Estimates, from a fitted model

Columns: ML-estimated elastic constant C12 [GPa]; ML-estimated volume per atom [Å³ per atom]; ML-estimated coefficient of thermal conductivity [W/mK]
Cu2ZrO4: 120, 10.90, 3.79
Eu3Ru2Rh16: 133, 15.78, 27.9
Fe2.925Ca0.081Mg0.069Al1.9C2.85Tl0.15O12: 106, 9.88, 3.43
Gd2AgSF5: 66, 14.90, 1.21
KLiS0.95Mo0.05O4: 25.6, 14.46, 1.75
Na0.96Cu0.04: 6.9, 37.8, 104
Sb3Mo5: 111, 18.30, 14.2
Sn3TbTe12: 13.0, 32.9, 0.89
FSi: 13.8, 16.74, 5.5
Ag0.94Tl0.06 (Fm-3m): 80, 17.53, 142
Be13Li: 11.9, 8.64, 103
La0.7Ce0.3: 17.4, 36.9, 8.0
Si0.59Ge0.41 (Fd-3m): 55, 20.9, 72
Al3Se: 42.1, 19.83, 21.7
InCs: 8.8, 44.7, 0.80
Hg3MgTa2O9: 101, 12.82, 1.60